Machine-learning estimates, not calculations

Within surrogate r²SCAN+rVV10, P4/mmm MnPt(101) on Cmc21 Al4CO4(010) (remark: this method failed a lab check: work of separation) is found to have an ideal work of separation of 1.25 J m⁻².
Within surrogate r²SCAN+rVV10, P63/mmc Ti2AlC(0001) on P6/mmm YCu5(10-10) is found to have an ideal work of separation of 3.56 J m⁻².
Ccce AuSn4(010) on Pm-3m AuZn(100) was studied in surrogate r²SCAN+rVV10, where its ideal work of separation equals 1.74 J m⁻².
Within surrogate r²SCAN+rVV10, cubic LaPd3(111) on top of 4H-CdBr2(0001) (remark: this method failed a lab check: work of separation) is found to have an ideal work of separation of 0.54 J m⁻².
Within surrogate r²SCAN+rVV10, pyrite-type PdAs2(110) on top of orthorhombic SrGd2O4(001) (remark: this method failed a lab check: work of separation) is found to have an ideal work of separation of 0.81 J m⁻².
cubic LaTe(100) on top of hexagonal Mo2GaC(0001) was studied in surrogate r²SCAN+rVV10, where its ideal work of separation equals 2.26 J m⁻².
B27-TiB(001) on top of monoclinic Nb2Se(001) was studied in surrogate r²SCAN+rVV10, where its ideal work of separation equals 2.38 J m⁻².
TiAl(101) on VSi2(0001) (C40 structure) was studied in surrogate r²SCAN+rVV10 (remark: this method has passed no lab check, and failed one on pairs that react), where its ideal work of separation equals 3.66 J m⁻².
hexagonal MoC(10-10) on top of orthorhombic FeSe2(010) was studied in surrogate r²SCAN+rVV10 (remark: this method failed a lab check: work of separation), where its ideal work of separation equals 1.45 J m⁻².
bcc Mo(110) on top of C15 LuIr2(100) was studied in surrogate r²SCAN+rVV10, where its ideal work of separation equals 4.72 J m⁻².
a Ni(001)/Sn-terminated CaSnO3(010) stack was studied in surrogate r²SCAN+rVV10 (remark: this method failed a lab check: a work of adhesion's change between two substrates), where its ideal work of separation equals 2.36 J m⁻².
hexagonal Ni3N(0001) on top of hexagonal SrAgP(10-10) was studied in surrogate r²SCAN+rVV10 (remark: this method failed a lab check: work of separation), where its ideal work of separation equals 2.01 J m⁻².